| Crystal | Space group | Case | Method | Conduction band minimum below the vacuum level [eV] |
|---|---|---|---|---|
| AlSe | R3m | (0001) surface, from the bulk band edges | ML-r2SCAN+rVV10 | 3.76 |
| K₃In₂(PO₄)₃ | C2/c | (0 1 0)-oriented surface, from the bulk band edges | ML-HSE06 hybrid DFT | 1.83 |
| AlTeAt | Pnma | (001) surface, from the bulk band edges | ML-HSE06 hybrid DFT | 3.29 |
| Y₂MgCeO₆ | P2₁/c | (1 1 1̄)-oriented surface, from the bulk band edges | ML-r2SCAN meta-GGA | 3.59 |
| Ca₂ZrCeN₄ | P2/m | (0 0 1)-oriented surface, from the bulk band edges | ML-r2SCAN meta-GGA | 1.61 |
| BaNiVO(PO₄)₂ | I2₁2₁2₁ | (3 0 2)-oriented surface, from the bulk band edges | ML-r2SCAN+U | 4.37 |
| Cr₉Ga₄Bi₃Se₆O₁₈ | Cmc2₁ | (1 1 0)-oriented surface, from the bulk band edges | ML-HSE06 hybrid DFT | 3.55 |
| Sr₂ZnPd₃CO₇ | Fmmm | (0 1 1)-oriented surface, from the bulk band edges | ML-r2SCAN meta-GGA | 3.64 |
| Bi2(SeO3)2(SeO4) | C2/c | (310) surface, from the bulk band edges | ML-r2SCAN meta-GGA | 2.90 |
| MgZnS₂ | I4̄2d | (0 0 1)-oriented surface, from the bulk band edges | ML-r2SCAN meta-GGA | 3.23 |
| KPa(AsO4)2 | P21/c | (100) surface, from the bulk band edges | ML-r2SCAN meta-GGA | 3.29 |
| BaTe₃ | P2₁2₁2 | (0 0 1)-oriented surface, from the bulk band edges | ML-HSE06 hybrid DFT | 4.42 |